ML-HSE predicts that InTi2Zn (P4/mmm, tetragonal) has a predicted bandgap energy of 0.00 eV.
ML-G0W0 with spin-orbit coupling gives Ba3Ga8O16Sr (Cc, monoclinic) a predicted bandgap energy of 5.53 eV.
ML-r²SCAN gives glassy Y0.44Si0.36Al0.14Ti0.06O1.56N0.1 (remark: a learned potential made the glass) a ΔE_form of -3.25 eV atom⁻¹.
ML-r²SCAN predicts that BeMgTe4Zn2 (Pc, monoclinic) has an E_form of -0.64 eV atom⁻¹.